crystal; theory; remark; n-SBH [eV]
cubic LaZn(111)/cubic GaSb(100) Schottky contact; ML-r2SCAN+rVV10 with HSE06 band edges; this method failed a lab check; 0.36
cubic ZrRu(100)/orthorhombic GeS(100) Schottky contact; ML-r2SCAN+rVV10 with HSE06 band edges; this method failed a lab check; 0.57
Pmmn TaNi3(001) on P-3m1 Sm2O2Se(01-11); ML-r2SCAN+rVV10 with HSE06 band edges; "this method failed a lab check; 4f levels left out"; 1.18
hexagonal NbAu2(10-11)/cubic KMgF3(100) Schottky contact; ML-r2SCAN+rVV10 with HSE06 band edges; this method failed a lab check; 3.98